| Formula | Functional | Remark | W_sep [J/m²] |
|---|---|---|---|
| Pb(001) on CoSi(001) | ML-r²SCAN+rVV10 | this method failed a lab check | 1.52 |
| Rh(111) on ThO2(111) (fluorite structure) | ML-r²SCAN+rVV10 | this method failed a lab check | 1.42 |
| Ni(111) on Ta2O5(100) (B-type pentoxide structure) | ML-r²SCAN+rVV10 | this method failed a lab check | 1.23 |
| CuZn(110) on MgO(110) | ML-r²SCAN+rVV10 | this method failed a lab check | 1.73 |
| Sb(0001) on HfSiO4(100) | ML-r²SCAN+rVV10 | this method failed a lab check | 0.35 |
| K(110) on Mo5Si3(101) | ML-r²SCAN+rVV10 | this method failed a lab check | 1.18 |
| Pb(111) on Ta3N5(110) | ML-r²SCAN+rVV10 | this method failed a lab check | 0.66 |
| Tl(0001) on MgB2(10−11) | ML-r²SCAN+rVV10 | this method failed a lab check | 1.22 |
| Ag(001) on SiO2(101) (α-cristobalite structure) | ML-r²SCAN+rVV10 | this method failed a lab check | 0.30 |
| CuZn(110) on NaF(110) | ML-r²SCAN+rVV10 | this method failed a lab check | 0.55 |
| Cu(111) on Pt2Si(100) (ThH2 structure) | ML-r²SCAN+rVV10 | this method failed a lab check | 3.18 |
| Pd(001) on N-terminated Ta2N(0001) | ML-r²SCAN+rVV10 | this method failed a lab check | 2.44 |